At the ML-r2SCAN+rVV10 level, MgBe7Te8 (Cmc21) shows a predicted bandgap of 2.5 eV.
According to ML-r2SCAN+U+rVV10, CrMo2Se2S4 (P21) (remark: without LO-TO splitting) has a highest phonon wavenumber at q = 0 (without LO–TO splitting) of 432 1/cm.
At the ML-r2SCAN with HSE06 band edges level, AlGaSb2(001) contacted by PdTe2 (remark: this method failed a lab check) shows a ΦBn of 0.6 eV.
According to ML-r2SCAN, orthorhombic La4MnCu3 (Pmmm) has a predicted bandgap of 0.0 eV.
According to ML-HSE06 on a learned potential's paths, Mg migration by the vacancy mechanism in MgWO4 (I41/a) (charge: 2, path: the easiest) has an Em of 1.4 eV.
According to ML-r2SCAN, tetragonal SrCuSi2O6 (I41/acd) (at 300 K) has an isotopically pure κph of 2.1 W/mK.
According to ML-r2SCAN, Gd2Te2Se (P2/m) has a static relative permittivity of 18.
At the ML-r2SCAN level, tetragonal LaNb2Ge2 (I4/mmm) shows a shear modulus G of 54 GPa.
According to ML-r2SCAN, Sc2Sb on F-terminated diamond(110) has a γ_int of -4.9 J m-2.
According to ML-r2SCAN, orthorhombic Ni2Tc8Sn3 (Cmmm) has a plasma frequency ωp of 3.2 eV.
According to ML-r2SCAN+rVV10 with HSE06 band edges, monolayer BiOBr on As(01-12) (remark: this method failed a lab check) has a ΦBn of -0.2 eV.
According to an ML model of a dielectric-dependent hybrid + spin-orbit coupling, AgTaO3/Ca0.5Pb0.5SnO3 on KTaO3(001) (remark: this method failed a lab check) has an Ev(AgTaO3) - Ev(Ca0.5Pb0.5SnO3) of -0.2 eV.
At the ML-r2SCAN level, amorphous Ti63Sb37 oxynitride with 11% N (remark: a learned potential made the glass) shows a formation energy per atom (ΔEf) of -2.2 eV/atom.
According to ML-r2SCAN+rVV10, S-Sb-Ge glass (34 at.% Sb and 18 at.% Ge, balance S) (remark: a learned potential made the glass) has an elastic modulus of 24 GPa.
According to ML-r2SCAN, cubic TiTaOs2 (Fm-3m) has a shear modulus G of 111 GPa.
At the ML-r2SCAN+rVV10 level, the (010) surface plane of orthorhombic KCdBTe3 (Cmcm) shows an E_vac − E_VBM of 3.9 eV.
According to ML-r2SCAN, a dilute Au dopant in cubic Al (Fm-3m) has a heat of solution ΔH_sol from the pure element of -0.5 eV.
At the ML-r2SCAN level, Gd5Si3C (P63/mcm) shows a predicted bandgap of 0.0 eV.
According to ML-HSE06, the (10-1) surface of CsSb2 (C2/m) (from the bulk band edges) has an E_vac − E_VBM of 3.4 eV.
At the ML-r2SCAN+rVV10 level, amorphous Al85Li5Zr5Ga5 oxide (remark: a learned potential made the glass) shows a density (d) of 3.3 g/cc.
According to ML-r2SCAN+rVV10, Pnnm CaCl2(100) on Im-3m W(110) (remark: this method failed a lab check) has a work of separation (WoS) of 1.0 J m-2.
At the ML model of a dielectric-dependent hybrid + spin-orbit coupling level, β-Ga1.25Al0.75O3/β-AlGaO3 on β-Al0.5In0.25Ga1.25O3(001) (remark: this method failed a lab check) shows an Ec(β-AlGaO3) - Ec(β-Al0.75Ga1.25O3) of 0.3 eV.
According to ML-HSE06 + spin-orbit coupling, In0.1875Al0.4375Ga0.375As/GaAs on InP(001) (remark: this method failed a lab check) has an Ev(In0.1875Al0.4375Ga0.375As) - Ev(GaAs) of -0.3 eV.
According to ML-r2SCAN, a neutral Rh monovacancy in orthorhombic ScRhAu (Pnma) (Rh-rich) has a formation enthalpy of 1.1 eV.